Estimated by a model fitted to DFT

1. C2/m TiO(001) on Pm-3m TiRu(100): ML-predicted r²SCAN+rVV10 work of separation 3.31 J/m²
2. hexagonal MoP(10-11) grown on orthorhombic Ni2Si(001): ML-predicted r²SCAN+rVV10 work of separation 3.66 J/m²
3. tetragonal TiAl(101) grown on cubic Ti3AlC(111): ML-predicted r²SCAN+rVV10 work of separation 4.93 J/m²
4. R3c BiAlO3(11-20) on Pnma YScO3(100): ML-predicted r²SCAN+rVV10 work of separation 2.79 J/m²
5. cubic HoHg(111) grown on cubic Rb2Te(111): ML-predicted r²SCAN+rVV10 (remark: this method failed a lab check: work of separation) work of separation 0.6 J/m²
6. cubic Cr3Si(110) grown on cubic ZrRu(100): ML-predicted r²SCAN+rVV10 work of separation 5.32 J/m²
7. cubic Ba2MgWO6(100) grown on tetragonal CaGeN2(001): ML-predicted r²SCAN+rVV10 work of separation 2.6 J/m²
8. cubic LaPd3(100) grown on tetragonal Pt2Si(100): ML-predicted r²SCAN+rVV10 work of separation 3.21 J/m²